Within ML-r²SCAN+U, triclinic K3FeI3Br2F in P1 is found to have a μ0M of 0.00 T.
tetragonal Zr2Pt4Zn3Ga in P-4m2 was studied in ML-r2SCAN, where its interband ε2 at 1.25 eV equals 28.
Within ML-r2SCAN, orthorhombic Sc3Nb3Cr3Ir9Pd in Amm2 is found to have a ρλ along the most favorable axis of 18 ×10⁻¹⁶ Ω m².
Within ML-r²SCAN+rVV10, monoclinic Cs2TiBr4Cl2 in C2/m (temperature: 300 K) is found to have an off-diagonal contribution to lattice thermal conductivity in percent of 19.